Surrogate-model predictions

monoclinic hafnium oxide, Cd_i migration, +2 charge state by ML-estimated r2SCAN => migration barrier 2.53 eV